formula & symmetry & functional & result \\
\hline
Ba3Sc4O9 & R-3m & ML-r2SCAN shifted to the HSE06 gap & refractive index n (λ → ∞) 2.00 \\
Ti2CoC & P63/mmc & ML-r²SCAN & ε′(633 nm) 7.3 \\